Machine-learning estimates for materials that may not exist (not simulated directly).

- CaLaO2I in P21/m: ML-r²SCAN+rVV10 m<sub>e</sub>* 1.00 m_0
- Ac2 Cs1 K1 Te4 in P4<sub>1</sub>: ML-r²SCAN+rVV10 m<sub>e</sub>* 0.50 m_0
- C<sub>18</sub>H<sub>32</sub>NbN<sub>2</sub>O<sub>8</sub>Si<sub>2</sub> in P-1: ML-r²SCAN+rVV10 m<sub>e</sub>* 20.8 m_0
- Cs2TlRhF6 in Fm-3m: ML-r2SCAN m<sub>e</sub>* 1.80 m_0